Estimated by a model fitted to DFT

{"compound": "anatase (TiO2)", "system": "H(i)-Cl(O) pair", "method": "ML-HSE06", "remark": "shallow levels aren't counted", "transition level above valence band (+8/+4) [eV]": 0.7}